Within ML-HSE06+SOC, the interface of Ge with Al$_{0.1875}$Ga$_{0.8125}$As$_{0.875}$P$_{0.125}$, strained to GaAs (001) (remark: this method failed a lab check) is found to have a conduction band offset E$_{c}$(Al$_{0.1875}$Ga$_{0.8125}$As$_{0.875}$P$_{0.125}$) − E$_{c}$(Ge) of 0.17 eV. amorphous Co$_{0.79}$P$_{0.09}$C$_{0.06}$N$_{0.06}$ was studied in ML-DFT (r2SCAN) (remark: a learned potential made the glass), where its material density equals 8.13 g/cc. Within ML-r²SCAN+rVV10 with HSE06 band edges, the Cs$_{2}$O(10$\bar{1}$4)/Sr$_{3}$Ti$_{2}$O$_{7}$(001) heterojunction is found to have a valence band offset E$_{v}$(Cs$_{2}$O) − E$_{v}$(Sr$_{3}$Ti$_{2}$O$_{7}$) of 0.85 eV. Within ML-DFT (r2SCAN), lithium chromate (Pbcn) is found to have a shear modulus of 26.2 GPa. BSeS (P$\bar{1}$) was studied in ML-r²SCAN+rVV10, where its average electron effective mass equals 0.88 m_0. Within ML-hybrid DFT (HSE06), Ga6O11F (P42/mmc) is found to have a predicted VBM–CBM gap of 0.39 eV. amorphous Fe$_{0.69}$Y$_{0.05}$B$_{0.26}$ was studied in ML-DFT (r2SCAN) (remark: a learned potential made the glass), where its per-atom formation energy equals 0.00 eV/atom. Cl on S's site in La2BaO2S2 (P-4m2) was studied in an ML model of the study of a defect (r²SCAN, against HSE06's band edges) (remark: further charges may be stable), where its ΔE$_{f}$ of the defect at midgap under optimal growth conditions for its formation equals -1.16 eV. Within ML-DFT (r2SCAN), amorphous Zn48Fe30Ge22 oxide (remark: a learned potential made the glass) is found to have a dielectric constant κ (static) of 12.1. Ga$_{6}$Y$_{2}$Zr (P6/mmm) was studied in ML-DFT (r2SCAN), where its E$_{f}$ equals -0.69 eV/atom. Within ML-hybrid DFT (HSE06), W$_{3}$Ni$_{2}$Cs$_{2}$O$_{12}$ (C2/c) is found to have an electronic part of the relative permittivity (ε$_{el}$) of 3.13. ML WSi$_{2}$N$_{4}$ in contact with TaC(100) was studied in ML-r²SCAN+rVV10, where its ideal work of separation (unrelaxed) equals 0.44 J m-2. Within ML-DFT (r2SCAN), Y and Zn on each other's sites in Zn$_{7}$YZr$_{2}$ (P$\bar{4}$m2) (charge: 0) is found to have a close anti-site pair energy of 1.93 eV. AlHf$_{2}$C (R3m) was studied in ML-DFT (r2SCAN), where its bulk modulus B equals 144 GPa. Within ML-r²SCAN+rVV10, C8H8F6N2O4S2 (P-1) is found to have an effective mass of holes of 9.3 m_0. ZrSi$_{2}$(010)/PdS$_{2}$(001) was studied in ML-r²SCAN+rVV10 (remark: this method failed a lab check), where its W$_{sep}$ equals 1.96 J m-2. Within ML-DFT (r2SCAN), MnZrSi$_{2}$ (Pmn2$_{1}$) is found to have a predicted VBM–CBM gap of 0.00 eV. Zr$_{3}$Sc$_{8}$S$_{13}$ (P$\bar{1}$) was studied in ML-hybrid DFT (HSE06), where its predicted VBM–CBM gap equals 0.00 eV. Within ML-DFT (r2SCAN), an amorphous SiO$_{2}$/HfO$_{2}$ gate stack with 75% Be–25% Li oxide dipole layer (remark: a learned potential made the glass; this method failed a lab check; the HfO2 is largely crystalline) is found to have a shift in threshold voltage of -0.226 V. Si0.09375Ge0.90625/Al0.1875Ga0.8125As0.375P0.625 on InP(110) was studied in ML-HSE06+SOC (remark: this method failed a lab check), where its conduction band offset E$_{c}$(Al$_{0.1875}$Ga$_{0.8125}$As$_{0.375}$P$_{0.625}$) − E$_{c}$(Si$_{0.09375}$Ge$_{0.90625}$) equals 0.33 eV. The (201) surface plane of Sr$_{8}$Sb$_{4}$As$_{2}$O$_{19}$ (C2/m) (from the bulk band edges) was studied in ML-DFT (r2SCAN), where its ionization energy equals 4.05 eV. the a-SiO$_{2}$/scandium oxide/a-HfO$_{2}$ heterostructure was studied in ML-DFT (r2SCAN) (remark: a learned potential made the glass; this method failed a lab check; the HfO2 is largely crystalline), where its shift in threshold voltage equals -0.118 V. Mn$_{3}$Ga(001)/FeAs$_{2}$(010) was studied in ML-r²SCAN+rVV10 (remark: this method failed a lab check), where its W$_{sep}$ equals 2.72 J m-2. Within ML-r²SCAN+rVV10 with HSE06 band edges, the TlSbTe$_{2}$(10$\bar{1}$4)/Ca$_{4}$Bi$_{2}$O(001) heterojunction is found to have a valence band offset E$_{v}$(TlSbTe$_{2}$) − E$_{v}$(Ca$_{4}$Bi$_{2}$O) of -0.33 eV.